Surrogate-model predictions

## Ti-terminated Ti2GaC(0001)/La(111) interface
ML-predicted r²SCAN+rVV10 results
remark: this method has passed no lab check, and failed one on pairs that react
interface separation energy: 2.76 J/m²

## Fm-3m Na2Se(111) on P4/nmm LaCuOS(102)
ML-predicted r²SCAN+rVV10 results
work of separation per unit area: 0.44 J/m²

## cubic LaZn(100)/cubic LaMg2(100) stack
ML-predicted r²SCAN+rVV10 results
work of separation per unit area: 2.06 J/m²

## Fd-3m LiZn(111) on Fm-3m Pt(111)
ML-predicted r²SCAN+rVV10 results
work of separation per unit area: 3.26 J/m²

## body-centered tetragonal In(110)/orthorhombic Ni3B(001) stack
ML-predicted r²SCAN+rVV10 results
work of separation per unit area: 2.86 J/m²

## hexagonal ZrB2(0001)/TiSi2(001) [Fddd] stack
ML-predicted r²SCAN+rVV10 results
work of separation per unit area: 4.29 J/m²

## rhombohedral Ba2BiSbO6(10-11)/hexagonal MoTe2(0001) stack
ML-predicted r²SCAN+rVV10 results
work of separation per unit area: 0.29 J/m²

## orthorhombic Pt2Ge3(201)/cubic LaSn3(100) stack
ML-predicted r²SCAN+rVV10 results
work of separation per unit area: 1.95 J/m²

## MoC(10−10)/Hf(0001) interface
ML-predicted r²SCAN+rVV10 results
remark: this method has passed no lab check, and failed one on pairs that react
interface separation energy: 5.82 J/m²

## P4/mmm FeNi(001) on I41/a CaWO4(001)
ML-predicted r²SCAN+rVV10 results
remark: this method failed a lab check: work of separation
work of separation per unit area: 1.63 J/m²

## Pnma BaCO3(100) on Fm-3m Be2C(111)
ML-predicted r²SCAN+rVV10 results
work of separation per unit area: 0.8 J/m²

## orthorhombic HfSi(110)/cubic LaZn(110) stack
ML-predicted r²SCAN+rVV10 results
work of separation per unit area: 2.44 J/m²

## C40 TaGe2(10-10)/orthorhombic Pd2B(110) stack
ML-predicted r²SCAN+rVV10 results
work of separation per unit area: 3.02 J/m²

## baddeleyite-structured HfO2(001)/CuPd(110) interface
ML-predicted r²SCAN+rVV10 results
remark: this method failed a lab check: a work of adhesion's change between two substrates
interface separation energy: 1.4 J/m²

## cubic ScAl3(110)/cubic YPd3(110) stack
ML-predicted r²SCAN+rVV10 results
work of separation per unit area: 4.4 J/m²

## IrO2(110)/Ir(111) interface
ML-predicted r²SCAN+rVV10 results
remark: this method has passed no lab check, and failed one on pairs that react
interface separation energy: 2.35 J/m²

## P4/mmm TaRu(101) on P-6m2 NbN(10-10)
ML-predicted r²SCAN+rVV10 results
work of separation per unit area: 3.61 J/m²

## orthorhombic NiSi(001)/fcc Cu(100) stack
ML-predicted r²SCAN+rVV10 results
work of separation per unit area: 3.17 J/m²

## fcc Th(100)/orthorhombic Mo2C(010) stack
ML-predicted r²SCAN+rVV10 results
work of separation per unit area: 4.05 J/m²

## layered antiperovskite Na4OI2(001)/cubic KBr(100) stack
ML-predicted r²SCAN+rVV10 results
work of separation per unit area: 0.33 J/m²

## Pm-3m YAg(111) on R-3m SrCN2(11-20)
ML-predicted r²SCAN+rVV10 results
remark: this method failed a lab check: work of separation
work of separation per unit area: 1.12 J/m²

## CsCl-type NdZn(110)/tetragonal Mo3B2(201) stack
ML-predicted r²SCAN+rVV10 results
work of separation per unit area: 3.39 J/m²

## Fm-3m Th(111) on P63/mmc Ti3Al(10-10)
ML-predicted r²SCAN+rVV10 results
work of separation per unit area: 2.84 J/m²

## β-PbF2(110)/β-ThCl4(101) stack
ML-predicted r²SCAN+rVV10 results
work of separation per unit area: 0.57 J/m²

## Fd-3m MgCu2(100) on P42/mnm ZnF2(100)
ML-predicted r²SCAN+rVV10 results
remark: this method failed a lab check: work of separation
work of separation per unit area: 1.98 J/m²

## R-3c Ga2O3(0001) on F-43m ZnTe(111)B
ML-predicted r²SCAN+rVV10 results
work of separation per unit area: 0.81 J/m²

## orthorhombic AuSn4(001)/hexagonal Pt2B(10-10) stack
ML-predicted r²SCAN+rVV10 results
work of separation per unit area: 1.88 J/m²

## Fm-3m NiSi2(111) on P-3m1 HfTe2(0001)
ML-predicted r²SCAN+rVV10 results
work of separation per unit area: 0.53 J/m²

## A15 Nb3Au(100)/rhombohedral KPrO2(10-14) stack
ML-predicted r²SCAN+rVV10 results
remark: this method failed a lab check: work of separation
work of separation per unit area: 1.35 J/m²

## fcc Ag(111)/fcc Pd(111) stack
ML-predicted r²SCAN+rVV10 results
work of separation per unit area: 3.01 J/m²

## CaCu5-type YCo5(0001)/orthorhombic Cu2SnTe3(121) stack
ML-predicted r²SCAN+rVV10 results
work of separation per unit area: 2.03 J/m²

## hexagonal Re(0001)/cubic V3Sb(100) stack
ML-predicted r²SCAN+rVV10 results
work of separation per unit area: 4.34 J/m²